U<sub>5</sub>Tl<sub>5</sub>In<sub>5</sub>I<sub>12</sub>Br<sub>18</sub> in P-31c, No. 163
functional: ML-r2SCAN+U+rVV10
predicted bandgap: 0.8 eV